Machine-learning estimates (not simulated directly).

With ML-r2SCANh, we obtain for LiAl7O2N6 [Pmc21] an E<sub>f</sub> of -1.96 eV atom⁻¹.